In place of calculations or measurements, all entries below give a machine-learned model's estimate of what the named method would yield. Some random noise has been added.

Using ML-predicted r2SCAN, we find that the dopant segregation energy for the Sc interstitial where VSi2 meets Si(110) (remark: an idealized interface) is about -2.6 eV.
In the case of interstitial Pt at the junction of ScPd3 (relaxed from COD 1523568) and Si(111) (remark: an idealized interface), the segregation energy per atom (most stable interface position minus a position inside the semiconductor) from ML-predicted r2SCAN is about -3.11 eV.
For a single N atom replacing Si at the interface between MoN (rock salt) and Si(001) (remark: an idealized interface), the best-site segregation energy (interface minus semiconductor interior) at the ML-predicted r2SCAN level of theory is about -1.96 eV.
The value we adopt for the ML-predicted r2SCAN segregation energy (final minus initial energy as the dopant leaves the semiconductor interior for the best interface site) of the Al_i defect in the interfacial region of amorphous ZrO1.71N0.19/SiGe3(001) (remark: an idealized interface; a learned potential made the glass) is -4.76 eV.
The ML-predicted r2SCAN prediction for the segregation energy (energy change on moving the dopant from inside the semiconductor to its most stable interface site) of the Sb-on-Ge substitution at the interface of Ge(111) with an overlayer of Zr2Rh (relaxed from COD 1524522) (remark: an idealized interface) is about -1.5 eV.
